Approximate values from a learned model:

At the ML-r2SCAN with HSE06's shift level, a-Ge30Si50As15S5 (remark: a learned potential made the glass; this method failed a lab check) shows a predicted Tauc gap of 1.0 eV.